Task: estimate the ML-r2SCAN meta-GGA result for largely disordered ScRe on amorphous ZrO2 with 7 O/nm² between them (remark: a learned potential made the glass).
Answer: unrelaxed work of separation 4.41 J/m²